formula, space group, method, remark, result
LaLuSc2O6, Pmc21, ML-r2SCAN, -, average electron effective mass 3 m₀
monoclinic Na2DyTcO6(0 0 1) surface, "P21/c, no. 14", ML-r2SCAN, -, surface energy σ 0.9 J/m2
trigonal GeIr2O6, "P-31m, no. 162", ML-HSE06, -, estimated E_gap 0.0 eV
tetragonal Li2(BF4)F, "I41/amd, no. 141", ML-HSE06, -, estimated E_gap 10.3 eV
trigonal Rb4Pu3TiC8, "P-3m1, no. 164", ML-r2SCAN+rVV10, -, ΔEf -0.1 eV atom⁻¹
tetragonal CuMo2O2(GaO4)2, "P-4, no. 81", ML-HSE06, -, clamped-ion dielectric permittivity ε(∞) 3.2
1L GaS supported on Ru(0001), -, ML-r2SCAN+rVV10 with HSE06 band edges, this method failed a lab check, Schottky barrier to the conduction band 0.8 eV
CuTe2, Fmm2, ML-r2SCAN, -, electrical resistivity at 300 K 56 uOhm cm